A fitted model's guesses (not first-principles results)

When a-Si0.75B0.25OxNy (N/(N+O) = 0.31) is calculated with ML-r2SCAN+rVV10 (remark: a learned potential made the glass), the formation energy is -2.2 eV/atom.

We ran ML-r2SCAN+rVV10 on a-Si0.23B0.77 (density 2.172 g/cm³) (remark: a learned potential made the glass) and found that its formation energy is 0.3 eV/atom.

We ran ML-r2SCAN+rVV10 on a-La0.58Si0.42OxNy (N/(N+O) = 0.25) (remark: a learned potential made the glass) and found that its formation energy is -3.0 eV/atom.

When amorphous Mo66W24Si10 is calculated with ML-r2SCAN (remark: a learned potential made the glass), the formation energy is 0.2 eV/atom.